* NbVWTi2 (space group P21/m): ML-r²SCAN volume-specific absorption cross-section σ_abs/V of a small sphere in H₂O (400–700 nm) 12.3 μm²/μm³